# Values estimated by a neural network for known or invented materials

We ran ML-r²SCAN+rVV10 with HSE06 band edges on the Ni(111)/NaCl(110) interface and found that its n-type barrier height is 2.52 eV.
When the Pt(001)/BaO(001) interface is calculated with ML-r²SCAN+rVV10 with HSE06 band edges, the n-type barrier height is 1.65 eV.
We ran ML-r²SCAN+rVV10 with HSE06 band edges on the Mo(110)/SnO$_2$(101) interface and found that its n-type barrier height is -0.31 eV.
We ran ML-r²SCAN+rVV10 with HSE06 band edges on the Ru(0001)/PbO(001) interface and found that its n-type barrier height is 0.62 eV.
We ran ML-r²SCAN+rVV10 with HSE06 band edges on the Re(0001)/corundum-structured In$_2$O$_3$(01$\bar{1}$2) interface and found that its n-type barrier height is -0.33 eV.
When the CuAu(101)/HfSiO$_4$(100) interface is calculated with ML-r²SCAN+rVV10 with HSE06 band edges, the n-type barrier height is 2.86 eV.
When the Nb(110)/Sc$_2$Si$_2$O$_7$(111) interface is calculated with ML-r²SCAN+rVV10 with HSE06 band edges, the n-type barrier height is 1.79 eV.
When the Pb(111)/LiNbO$_3$(11$\bar{2}$0) interface is calculated with ML-r²SCAN+rVV10 with HSE06 band edges, the n-type barrier height is 0.63 eV.
We ran ML-r²SCAN+rVV10 with HSE06 band edges on the CoAl(110)/NaTaO$_3$(120) interface and found that its n-type barrier height is 0.17 eV.
When the Nb(110)/HfGeO$_4$(001) interface is calculated with ML-r²SCAN+rVV10 with HSE06 band edges, the n-type barrier height is 1.83 eV.
When Ir(111) on BaO-ended BaSnO3(001) (cubic perovskite structure) is calculated with ML-r²SCAN+rVV10 with HSE06 band edges, the n-type barrier height is 0.33 eV.
When TiN(001) on Ca-ended CaSnO3(010) (orthorhombic perovskite structure) is calculated with ML-r²SCAN+rVV10 with HSE06 band edges, the n-type barrier height is -0.17 eV.
We ran ML-r²SCAN+rVV10 with HSE06 band edges on the Pb(001)/ZnTiO$_3$(10$\bar{1}$4) interface and found that its n-type barrier height is 0.94 eV.
We ran ML-r²SCAN+rVV10 with HSE06 band edges on the Co(0001)/BaO-terminated BaTiO$_3$(001) interface and found that its n-type barrier height is 1.38 eV.
We ran ML-r²SCAN+rVV10 with HSE06 band edges on the Sn(100)/CaF$_2$(111) interface and found that its n-type barrier height is 3.91 eV.
When the Tl(0001)/KCl(110) interface is calculated with ML-r²SCAN+rVV10 with HSE06 band edges, the n-type barrier height is 2.48 eV.